amorphous La51Pb40Nb9 oxide was studied in ML-r2SCAN with HSE06's shift (remark: a learned potential made the glass; this method failed a lab check), where its n at 633 nm equals 2.24.
B$_{2}$CoMn in Pmn2$_{1}$ was studied in ML-r2SCAN, where its magnitude of the spin polarisation P at the Fermi energy equals 34 %.